formula  space group  case  functional  defect formation enthalpy ΔHf [eV]
tetragonal NaCrN₂  I4̄2d  V_N⁰, N-rich  ML-r²SCAN  1.84